Estimates, from a fitted model

For each compound: ML-estimated Young's modulus [GPa]; ML-estimated bulk modulus [GPa]; ML-estimated shear modulus [GPa]; ML-estimated Debye characteristic temperature [K]
Ho0.3Y0.7: 61 40.7 24.7 211
Ti0.05Nb0.95C: 476 298 203 786
Sm2CaAl2O7: 260 173 109 604
Ta0.076Ni3.04Al0.88Nb0.004: 217 182 82 461
Ti2Mn8C9N: 312 214 130 695
AsH9C4N4 (P-1): 17.5 11.0 7.0 287
KZnAsO4 (Pnma): 51 40.2 20.2 313
AsC: 134 61 58 418
Nb3.66Ge0.34 (Pm-3n): 176 183 64 305
Ti0.6W0.4C: 521 306 223 726
Tm2InCo2: 107 90 39.6 251
Ge3Mn2O25V6: 94 63 37.2 443
Mn2AlO: 185 118 75 492
Fe0.4Cu0.6: 141 134 52 356
Al(PdB)2: 196 188 73 391
Ti0.6195V0.2655Cr0.112O0.0018: 95 122 36.2 312